Estimates, from a fitted model

Columns: ML-estimated heat of formation [eV/atom]; ML-estimated Debye temperature θ_D [kelvin]; ML-estimated volume per atom [Å^3]
Au2NdCl9, -1.09, 130, 28
Ce0.16Sm0.84O1.8, -3.71, 410, 14.7
CoSiSe2O7, -1.55, 430, 12.3
Dy2SO6, -3.04, 400, 12.1
Gd2Ge2Se7, -1.14, 200, 26
Cl3Sn (R-3, #148), -1.12, 150, 29
Co0.6Cu0.4O, -1.09, 410, 10.0
In5LiSe8, -0.73, 190, 27